Surrogate-model predictions

orthorhombic YGe(001)/tetragonal Sr$_2$Nb$_5$O$_9$(001) junction by surrogate r2SCAN+rVV10 → work of interfacial separation 1.37 J m-2
Fm-3m Rb2SnCl6(110) on Pca21 ZrO2(110) by surrogate r2SCAN+rVV10 → work of interfacial separation 0.43 J m-2
rhombohedral Ni$_3$Se$_2$(10$\bar{1}$1)/cubic InAs(110) junction by surrogate r2SCAN+rVV10 (remark: this method failed a lab check: work of separation) → work of interfacial separation 0.8 J m-2
hexagonal ZrNi$_3$(10$\bar{1}$0)/D0a Cu$_3$Al(021) junction by surrogate r2SCAN+rVV10 → work of interfacial separation 4.23 J m-2